Values estimated by a neural network for known or invented materials.

Crystal, Space group, Method, Unscreened plasma frequency [eV]
As₃LaPd₃Y, No. 71, ML-r²SCAN, 3.11